- Y3GaN (Pm-3m): ML-r²SCAN, quasi-harmonic to first order mean linear thermal expansion at 300 K by r2SCAN 8.7 10⁻⁶/K
- NiCuP (P4/nmm): ML-r²SCAN, quasi-harmonic to first order mean linear thermal expansion at 300 K by r2SCAN 14.9 10⁻⁶/K
- ZrTaGa2Fe5 (C2/m): ML-r²SCAN, quasi-harmonic to first order mean linear thermal expansion at 300 K by r2SCAN 9.1 10⁻⁶/K
- Rh9Si4B2 (I-42m): ML-r²SCAN, quasi-harmonic to first order mean linear thermal expansion at 300 K by r2SCAN 8.0 10⁻⁶/K
- Hf9Pd2PbO24 (I-4): ML-r²SCAN, quasi-harmonic to first order mean linear thermal expansion at 300 K by r2SCAN 8.5 10⁻⁶/K
- YCd3Fe10O19 (P222): ML-r2SCAN mean linear thermal expansion at 300 K 7.7 ppm/K
- Ti2(CN2)3 (R-3c): ML-r²SCAN, quasi-harmonic to first order mean linear thermal expansion at 300 K by r2SCAN 6.4 10⁻⁶/K
- Ca23CdZr4O32 (Cmmm): ML-r2SCAN mean linear thermal expansion at 300 K 10.6 ppm/K
- BiP (R-3): ML-r2SCAN mean linear thermal expansion at 300 K 11.0 ppm/K
- C4H24B2MgN4 (P21212): ML-r2SCAN mean linear thermal expansion at 300 K 26.7 ppm/K
- BaPdO3 (P1): ML-r²SCAN, quasi-harmonic to first order mean linear thermal expansion at 300 K by r2SCAN 11.4 10⁻⁶/K
- TiSnPtO6 (C2): ML-r²SCAN, quasi-harmonic to first order mean linear thermal expansion at 300 K by r2SCAN 4.5 10⁻⁶/K
- LiCrGe2 (I-42d): ML-r²SCAN, quasi-harmonic to first order mean linear thermal expansion at 300 K by r2SCAN 20.9 10⁻⁶/K
- CaPt3Ag2 (P6/mmm): ML-r²SCAN+rVV10, quasi-harmonic to first order mean linear thermal expansion at 300 K by r2SCAN 11.8 10⁻⁶/K
- titanium nitride (Fm-3m): ML-r²SCAN, quasi-harmonic to first order mean linear thermal expansion at 300 K by r2SCAN 6.9 10⁻⁶/K
- aluminum arsenate (P21/c): ML-r²SCAN, quasi-harmonic to first order mean linear thermal expansion at 300 K by r2SCAN 5.7 10⁻⁶/K
- KBi2VO6 (Cc): ML-r²SCAN, quasi-harmonic to first order mean linear thermal expansion at 300 K by r2SCAN 14.4 10⁻⁶/K
- Ca2Ti4Pt3Rh (P3m1): ML-r²SCAN, quasi-harmonic to first order mean linear thermal expansion at 300 K by r2SCAN 9.2 10⁻⁶/K
- CsGa4CuC5 (P-42m): ML-r2SCAN mean linear thermal expansion at 300 K 9.8 ppm/K
- RbLi2P (Fm-3m): ML-r²SCAN+rVV10, quasi-harmonic to first order mean linear thermal expansion at 300 K by r2SCAN 32.4 10⁻⁶/K
- ZnVCrGa (F-43m): ML-r²SCAN, quasi-harmonic to first order mean linear thermal expansion at 300 K by r2SCAN 14.3 10⁻⁶/K
- GdAu3Al9 (R32): ML-r²SCAN, quasi-harmonic to first order mean linear thermal expansion at 300 K by r2SCAN 10.3 10⁻⁶/K
- SrFeCoGe2 (I-4m2): ML-r2SCAN mean linear thermal expansion at 300 K 13.5 ppm/K
- Ag4SnSe5 (P1): ML-r2SCAN mean linear thermal expansion at 300 K 13.9 ppm/K